A machine-learned model estimated all of the following values to approximate the stated functional; they are not calculations or measurements. Some random noise has been added.

For Rh(001) on O-ended PdCoO2(0001) with 1.2e15 atoms/cm² of S trapped beneath the film (remark: this method has passed no lab check, and failed one on pairs that react), the ML-estimated r²SCAN+rVV10 relaxed work of separation (cost per unit area of detaching the film, with the impurity on the more favourable face) is 0.65 J/m2.
Q: What is the ML-estimated r²SCAN+rVV10 interfacial work of separation (both surfaces relaxed, impurity retained by the one that binds it more strongly) for a layer of CuZn(110) on a substrate of La2O3(0001) with Si at 0.38 monolayer coverage sandwiched between them (remark: this method failed a lab check: a work of adhesion's change between two substrates)? A: 1.2 J/m2.
In the case of W(110) on tungsten carbide-type TaN(10-10) with 2/3 ML of Cr trapped beneath the film (remark: not checked against measurements), the impurity-modified work of separation from ML-estimated r²SCAN is 3.1 J/m2.
Going by ML-estimated r²SCAN, the interfacial work of separation for the interface between V(110) and YOF(0001) containing H at 10.1 atoms per nm² (remark: not checked against measurements) should be 0.2 J/m2.
Our ML-estimated r²SCAN estimate of the relaxed film-substrate work of separation for Ru(0001) on MoO2(100) with 12.2 S atoms per square nanometre where the two meet (remark: not checked against measurements) is about 0.11 J/m2.
ML-estimated r²SCAN relaxed separation energy per unit area for Na(110) in contact with SrF2(111) across an interface containing an amount of Cl equivalent to 2/3 ML (remark: not checked against measurements): 0.4 J/m2.
